| formula | symmetry | functional | electron effective mass m* [mₑ] |
|---|---|---|---|
| monoclinic CsCoRhSe3 | P2_1/m, monoclinic | ML-r2SCAN+rVV10 | 4.1 |
| trigonal Tl3MgNp2O9 | P-3m1, trigonal | ML-r²SCAN | 12.5 |
| monoclinic K6Rb2Gd12Te17Se12 | C2/m, monoclinic | ML-r2SCAN+rVV10 | 0.51 |
| monoclinic Tl3Ba2USe6 | C2/m, monoclinic | ML-r2SCAN+rVV10 | 7.5 |
| triclinic V2H2SOF2 | P-1, triclinic | ML-r2SCAN+rVV10 | 4.2 |
| KAgThCl6 | P-31c | ML-r2SCAN+rVV10 | 19.4 |
| trigonal Ba5Ru2O9Br2 | P-3m1, trigonal | ML-r²SCAN | 6.3 |
| monoclinic Na3F8 | P2_1/c, monoclinic | ML-r²SCAN | 13.8 |